Calculated results with some random noise added

approximate HSE gives a defect pair of C replacing N and Ti replacing Al in wurtzite AlN a transition level ε(0/-1) measured from the VBM of 4.72 eV. approximate HSE predicts that a Hf vacancy defect in monoclinic HfO2 (remark: the host may rearrange around v_Hf(0); the host may rearrange around v_Hf(-1)) has a transition level ε(0/-1) measured from the VBM of 2.31 eV.